| Crystal | Theory | Remark | Young's modulus of elasticity [GPa] |
|---|---|---|---|
| Co84Sc9Mo7 glass | ML-r2SCAN | a learned potential made the glass; the modulus is about 15% above a fully relaxed glass's | 143 |
| amorphous 63.9Ta2O5·36.1WO3 | ML-r2SCAN+rVV10 | a learned potential made the glass | 73 |
| amorphous Fe87La8B5 oxynitride with 79% N | ML-r2SCAN+rVV10 | a learned potential made the glass | 117 |
| amorphous 87.6TiO2·12.4P2O5 | ML-r2SCAN+rVV10 | a learned potential made the glass | 93 |
| amorphous Al57Si33Sc10 oxide | ML-r2SCAN+rVV10 | a learned potential made the glass | 112 |
| amorphous Zr0.91Al0.09O0.782N0.782 | ML-r2SCAN+rVV10 | a learned potential made the glass | 152 |
| amorphous Al43Si15B13S29 | ML-r2SCAN+rVV10 | a learned potential made the glass | 74 |
| amorphous 75.3ZnO·17.2SiO2·4.3In2O3·3.2Ga2O3 | ML-r2SCAN+rVV10 | a learned potential made the glass | 90 |
| amorphous Zn54Si32P14 oxide | ML-r2SCAN+rVV10 | a learned potential made the glass | 71 |
| amorphous Si38B37Al25 oxide | ML-r2SCAN+rVV10 | a learned potential made the glass | 56 |
| amorphous (HfO2)0.64(TiO2)0.36 | ML-r2SCAN+rVV10 | a learned potential made the glass | 141 |
| amorphous Co6Si69N8H17 (1.943 g/cm3) | ML-r2SCAN+rVV10 | a learned potential made the glass | 79 |